Estimates from a network trained on simulations for known or invented materials

formula & symmetry & case & method & result \\
\hline
TaO(PO4) & Imm2 & (100) surface, from the bulk band edges & ML-HSE06 & IP 9.9 eV \\
Mg6Ge2Si & Immm & - & ML-HSE06+D3 & predicted VBM–CBM gap 0.5 eV \\